{"formula": "film of NiAl (110) on molybdenum disilicide-type WSi2 (101)", "xc": "ML-r2SCAN+rVV10", "interface spacing [Å]": 1.77}
{"formula": "Ca(111) on GaN(11−20) (wurtzite structure)", "xc": "ML-r2SCAN+rVV10", "interface spacing [Å]": 1.97}
{"formula": "film of Rh (001) on lithium metasilicate-type Li2SiO3 (100)", "xc": "ML-r2SCAN+rVV10", "interface spacing [Å]": 2.20}
{"formula": "film of RuAl (110) on Ta-terminated ε-Fe2N-type Ta2N (0001)", "xc": "ML-r2SCAN+rVV10", "interface spacing [Å]": 2.21}
{"formula": "film of Pd (001) on M′-fergusonite-type YTaO4 (010)", "xc": "ML-r2SCAN+rVV10", "interface spacing [Å]": 2.02}
{"formula": "film of Ce (001) on antifluorite-type Na2O (111)", "xc": "ML-r2SCAN+rVV10", "interface spacing [Å]": 2.81}
{"formula": "film of Li (110) on fluorite-type PbF2 (110)", "xc": "ML-r2SCAN+rVV10", "interface spacing [Å]": 1.54}
{"formula": "film of NiAl (110) on ilmenite-type MgTiO3 (10−14)", "xc": "ML-r2SCAN+rVV10", "interface spacing [Å]": 1.64}